Q: What does ML-r²SCAN give for tetragonal VPd$_5$Cu$_2$ in #139?
A: The electron-phonon resistivity at 300 K is 23.6 micro-ohm cm.

Task: estimate the ML-PBEsol with spin–orbit coupling result for monoclinic Np$_{24}$Te$_7$SeS$_4$ in #12.
Answer: electron-phonon resistivity at 300 K 160 micro-ohm cm

Task: estimate the ML-GGA-PBEsol result for orthorhombic Ta$_3$TiMn$_2$AlRu$_4$ in #38.
Answer: electron-phonon resistivity at 300 K 26.8 micro-ohm cm

Q: What does ML-r²SCAN give for monoclinic Sc$_{10}$Ga$_2$SnPd$_4$ in #8?
A: The electron-phonon resistivity at 300 K is 166 micro-ohm cm.